# Approximate values from a learned model for real and hypothetical materials (not simulated directly)

[ML-r²SCAN] Zr3Cu4Si2 on top of diamond(111): interface energy = 2.77 J m-2